Machine-learning estimates, not calculations

Within surrogate r²SCAN+rVV10, a film of hexagonal niobium diselenide (0001) on orthorhombic CaTi₂O₄(010) is found to have a work per unit area to separate the interface into two free surfaces of 1.32 J m⁻². the rhodium(111)/MnP-type nickel monosilicide (210) interface was studied in surrogate r²SCAN+rVV10 (remark: this method has passed no lab check, and failed one on pairs that react), where its reversible work per unit area to separate the interface into two free surfaces equals 4.21 J m⁻². Within surrogate r²SCAN+rVV10, a film of orthorhombic Ir₂Si(100) on C49 hafnium digermanide (010) is found to have a work per unit area to separate the interface into two free surfaces of 4.82 J m⁻². Within surrogate r²SCAN+rVV10, a film of cubic Ta₃Al₂C(100) on tetragonal Zr₃GeO₈(001) (remark: this method failed a lab check: work of separation) is found to have a work per unit area to separate the interface into two free surfaces of 2.49 J m⁻². a film of rutile-type iridium oxide (110) on cubic potassium hexachlorostannate (100) was studied in surrogate r²SCAN+rVV10 (remark: this method failed a lab check: work of separation), where its work per unit area to separate the interface into two free surfaces equals 0.85 J m⁻². Within surrogate r²SCAN+rVV10, a film of face-centered cubic rhodium(110) on orthorhombic BaPd(010) is found to have a work per unit area to separate the interface into two free surfaces of 2.2 J m⁻². Within surrogate r²SCAN+rVV10, a film of FeB-type titanium monoboride (001) on hexagonal terbium(0001) is found to have a work per unit area to separate the interface into two free surfaces of 3.93 J m⁻². a film of monoclinic Cu₆Sn₅(100) on cubic yttrium phosphide (100) was studied in surrogate r²SCAN+rVV10, where its work per unit area to separate the interface into two free surfaces equals 1.06 J m⁻². Ti(0001) on Nb2C(01−12) (anti-CdI2 structure) was studied in surrogate r²SCAN+rVV10 (remark: this method has passed no lab check, and failed one on pairs that react), where its reversible work per unit area to separate the interface into two free surfaces equals 4.07 J m⁻². Within surrogate r²SCAN+rVV10, R-3m PtCoO2(0001) on Pm-3m Sr3BiN(110) (remark: this method failed a lab check: work of separation) is found to have a work per unit area to separate the interface into two free surfaces of 2.94 J m⁻². Within surrogate r²SCAN+rVV10, a film of rhombohedral Ba₃Nb₂O₈(0001) on trigonal magnesium chloride (0001) is found to have a work per unit area to separate the interface into two free surfaces of 0.25 J m⁻². Within surrogate r²SCAN+rVV10, a film of α-W(110) on tetragonal BaAl₂Te₄(100) (remark: this method failed a lab check: work of separation) is found to have a work per unit area to separate the interface into two free surfaces of 1.79 J m⁻². Within surrogate r²SCAN+rVV10, a film of hexagonal sodium antimonide (101̄0) on rhombohedral molybdenum disulfide (0001) is found to have a work per unit area to separate the interface into two free surfaces of 0.35 J m⁻². Within surrogate r²SCAN+rVV10, a film of L12 ThRh₃(110) on tetragonal V₈N(110) is found to have a work per unit area to separate the interface into two free surfaces of 5.86 J m⁻². Fm-3m Cu(110) on P-4m2 InGaSb2(100) [zincblende (110)] was studied in surrogate r²SCAN+rVV10 (remark: this method failed a lab check: work of separation), where its work per unit area to separate the interface into two free surfaces equals 2.07 J m⁻². a film of β-Li₃Sb(111) on chalcopyrite-type CuPN₂(100) was studied in surrogate r²SCAN+rVV10, where its work per unit area to separate the interface into two free surfaces equals 2.41 J m⁻².